Approximate values: calculated results with some random noise added.

Q: What is the approximate HSE06 + SOC valence band offset ΔEv (positive if lower in AlAs0.875P0.125) for the interface of AlGaAs (Al fraction 0.0625) with AlAsP (P fraction 0.125), strained to GaAs (001)? A: 0.52 eV.
Approximate dielectric-dependent hybrid + SOC valence band offset ΔEv (positive if lower in La0.5Bi0.5GaO3) for the interface of LaGaO3 with La0.5Bi0.5GaO3, strained to La0.5Y0.5ScO3 (001): about -0.4 eV.
The valence band offset ΔEv (positive if lower in GaAs0.8125Sb0.1875) obtained with approximate HSE06 + SOC for the interface of Al0.75Ga0.25As0.6875Sb0.3125 with GaAsSb (Sb fraction 0.1875), strained to InP (001) is -0.37 eV.
With the approximate HSE06 + SOC functional, the valence band offset ΔEv (positive if lower in In0.3125Al0.6875P) for the interface of AlAsP (P fraction 0.75) with InAlP (In fraction 0.3125), strained to In0.3125Al0.6875P (001) works out to about 0.01 eV.
For a system consisting of In0.9375Ga0.0625As/GaAs0.3125Sb0.6875 on InP(110), the approximate HSE06 + SOC valence band offset ΔEv (positive if lower in GaAs0.3125Sb0.6875) is about -0.5 eV.
Checked the approximate HSE06 + SOC valence band offset ΔEv (positive if lower in GaAs0.1875Sb0.8125) for the interface of GaSb with GaAsSb (Sb fraction 0.8125), strained to GaSb (001) and got -0.10 eV.
Approximate HSE06 + SOC valence band offset ΔEv (positive if lower in Al0.625Ga0.375As0.0625Sb0.9375) for In0.125Al0.75Ga0.125Sb/Al0.625Ga0.375As0.0625Sb0.9375 on Al0.5625Ga0.4375Sb(001): -0.09 eV.
Note on the interface of Ge with In0.125Al0.375Ga0.5As, strained to Ge (110): valence band offset ΔEv (positive if lower in In0.125Al0.375Ga0.5As) with approximate HSE06 + SOC is about 0.8 eV.
Note on the interface of In0.375Al0.375Ga0.25N with In0.25Al0.375Ga0.375N, strained to In0.125Ga0.875N (0001) (remark: this method failed a lab check: barrier for holes): valence band offset ΔEv (positive if lower in In0.25Al0.375Ga0.375N) with approximate HSE06 + SOC is 0.00 eV.
Approximate dielectric-dependent hybrid + SOC | the interface of β-Al0.75In0.25GaO3 with β-(Al0.375Ga0.625)2O3, strained to β-Al0.75In0.25GaO3 (−201) (remark: this method failed a lab check: barrier for holes) | valence band offset ΔEv (positive if lower in β-Al0.75Ga1.25O3) | 0.3 eV
